A fitted model's guesses:

Formula & Space group & System & Functional & Swap energy ΔE$_{swap}$ for two nearby atoms [eV] \\
\hline
Cu$_3$SbPt$_4$ & Pmn2$_1$ & Sb_Pt + Pt_Sb antisite pair, charge: 0 & ML-r²SCAN & 1.75 \\